Estimates, from a fitted model

For each compound: ML-estimated E_g [electronvolts]; ML-estimated Young's modulus [GPa]; ML-estimated isotropic shear modulus [GPa]; ML-estimated volume per atom [Å³]; ML-estimated Debye temperature [kelvin]
Zn₂Fe₀.₀₂Cr₀.₉₈SeO₇ 3.07 81 31 12.78 360
Cs2NaLaI6 4.00 14.9 5.9 47.2 110
TlAl₂S₄ 3.09 32.4 13 24.7 220
Ag3Tl0.06In0.94S3 1.71 29.0 11 21.5 160
Ba₂Ga₀.₀₅In₁.₉₅Se₅ [Pbca, no. 61] 2.17 46.0 18 30.5 190
Cd₂Cs₃Br₇ 3.98 19.7 7.6 36.3 130
Ag₂HgS₁.₈₄Se₀.₁₆ 1.31 33.4 12 21.1 140
ZnSr₂Se₃ [Pnma, no. 62] 2.78 64 25 27.0 240
CsHoTe2 2.38 43.5 18 38.5 160
Rb₂Te₀.₉₆S₀.₀₄ 2.73 14.6 5.6 49.4 120
Mo₀.₇₅Sn₀.₂₅Se₁.₈₂Te₀.₁₆ 0.80 68 28 22.1 220
Tl2WBr6 1.61 20.7 8 30.4 110
Y₁₀Se₁₄O 2.05 80 31 24.6 260
Pb₈Bi₆OF₃₂ 4.66 53 21 15.63 210
CrKP₂Se₆ 1.26 25.6 10 25.8 170
VBiTe₂S₈ 1.08 35.8 14 24.4 190